Machine-learning estimates, not calculations

zincite (ZnO), C_O-Sc_Zn complex by ML-HSE06 → binding energy (positive if they attract) (Fermi level at the conduction band's bottom) 0.71 eV
bixbyite Y2O3, complex of a Sc atom occupying an Y site and an O interstitial by estimated HSE06 → binding energy (positive if they attract) (between neutral defects) 0.21 eV
2H-WS2 (space group P63/mmc), Ba on W's site next to Se on S's site by ML-estimated HSE06 → equilibrium binding energy at the valence band's top 0.21 eV
bulk hexagonal BN, carbon on the nitrogen site paired with a zinc atom occupying a boron site by ML-predicted HSE06 → charge-conserving binding energy for C_N(-1) + Zn_B(-1) → C_N–Zn_B(-2) -1.42 eV
2H-MoS2 (space group P63/mmc), La on Mo's site next to interstitial Cl by ML-HSE06 → defect-pair binding energy for La_Mo(0) + Cl_i(+1) → La_Mo–Cl_i(+1) 0.78 eV
zircon-type HfSiO4, La_Hf-V_Si complex by estimated HSE06 → binding energy (positive if they attract) (La_Hf(-1) + v_Si(-1) → La_Hf–v_Si(-2)) 0.49 eV
CuAu-I ordered InGaAs2 (space group P-4m2), substitutional Al on the Ga site with Si on the Ga sublattice as its nearest neighbour, an ordered alloy by surrogate HSE06 → fixed-charge binding energy (q = +1) -0.03 eV
monoclinic ZrO2, complex of strontium at a zirconium site and an extra, interstitial iron atom by ML-predicted HSE06 → energy gain upon Sr_Zr(-2) + Fe_i(0) → Sr_Zr–Fe_i(-2) 0.33 eV